PbCuCl6 (P-1), (010) surface
functional: ML-r²SCAN+U+rVV10
ionisation energy: 7.93 eV

strontium borophosphate (SrBPO5) (P3_221), O_i, optimal growth conditions for forming the defect
functional: ML-r²SCAN with HSE06 band edges
remark: further charges may be stable
formation energy ΔEf with the Fermi level at the center of the bandgap: 1.21 eV

Eu2Sn4Te13Ir6Pb (I2_12_12_1)
functional: ML-r²SCAN+rVV10
modulus of rigidity: 38.3 GPa

Sr4Cd3O8Cl2 (I4/mmm)
functional: ML-r²SCAN+U+rVV10
remark: without LO-TO splitting
ω_max(Γ): 823 cm^-1

AgFe2Cl6(10-1) slab (C2), from the bulk band edges
functional: ML-HSE06
ionisation energy: 7.50 eV

ScZrP2 (P6_3/mmc)
functional: ML-r2SCAN
modulus of rigidity: 76 GPa

IrAl (P2_13), neutral V_Ir, Ir-rich
functional: ML-r2SCAN
defect formation energy: 1.91 eV

scandium zirconate (Sc4Zr3O12) (P1), (100) surface plane
functional: ML-r2SCAN
ionisation energy: 6.30 eV

interface of silver niobate with lead zirconate on a (001) YLuO3 substrate
functional: an ML model of a dielectric-dependent hybrid + SOC
remark: this method failed a lab check
valence band step from PbZrO3 to AgNbO3: -0.02 eV

C30H44S4 (P-1)
functional: ML-HSE06
predicted VBM–CBM gap: 3.51 eV

interface of β-(AlxIn1−x)2O3 (x = 0.75) with β-Ga2O3 on a (−201) β-AlIn0.25Ga0.75O3 substrate
functional: an ML model of a dielectric-dependent hybrid + SOC
remark: this method failed a lab check
conduction band step from β-Al1.5In0.5O3 to β-Ga2O3: -1.00 eV

Ba2NaGe4SbS10 (Cmc2_1), V_Na, optimal growth conditions for forming the defect
functional: ML-r²SCAN+rVV10 with HSE06 band edges
remark: further charges may be stable
formation energy ΔEf with the Fermi level at the center of the bandgap: 0.35 eV